Rough figures, taken from calculations and perturbed at random

[approximate HSE06] baddeleyite-type HfO2, Ba–Li defect pair (Ba_Hf–Li_i) (remark: the host may rearrange around Ba_Hf–Li_i(+1)): transition level above valence band (+1/-1) = 1.52 eV